Output of a DFT surrogate for real and hypothetical materials

ML-r2SCAN+rVV10 gives Cs2PaPu2Se6 (C2/m) a predicted band-gap energy of 0.32 eV. ML-HSE06 hybrid DFT predicts that Ga2Zr2O5S2 (I4/mmm) has an ε_∞ of 4.95. an ML model of the study of a defect (r2SCAN+rVV10, against HSE06's band edges) gives interstitial Li in Ag2CdSnTe3S (Cm) (remark: further charges may be stable) a defect formation energy at mid-gap under the most favorable growth conditions of 0.73 eV. ML-RPBE predicts that the (010) surface of Hf3PdC (Cmcm) has an E_ads(S) from RPBE of -3.34 eV. ML-HSE06 with spin–orbit coupling gives the Si1−xGex (x = 0.5)/AlAs1−xPx (x = 0.1875) heterojunction, strained to Ge (110) (remark: this method failed a lab check) a CBO (AlAs0.8125P0.1875 − Si0.5Ge0.5) of 0.08 eV. ML-r2SCAN+rVV10 with HSE06 band edges gives the TiN(001)–YF3(010) (β-YF3 type) interface an n-type Schottky barrier height of 2.26 eV. ML-r2SCAN+rVV10 gives the (100) surface of SbO(BO3) (P-1) a valence band maximum below the vacuum level of 8.18 eV. ML-r2SCAN meta-GGA predicts that Co2VW (Fm-3m) has a plasma energy of 4.22 eV.